ML estimates for real and hypothetical materials (not calculations).

Formula & Space group & System & Theory & Ionization potential (IP) [eV] \\
\hline
CsSiBiW9S20 & P-1 & (01-1) surface & ML-r2SCAN & 4.43 \\
Hf2Nb3Tl3Sn6O19 & P3 & (0001) surface & ML-r²SCAN+rVV10 & 4.98 \\
triclinic NaPbTe$_{2}$ & P$\bar{1}$ & (100) facet & ML-r²SCAN+rVV10 & 4.45 \\
rhombohedral ZnGaBO$_{4}$ & R$\bar{3}$ & (0001) facet & ML-r2SCAN & 6.49 \\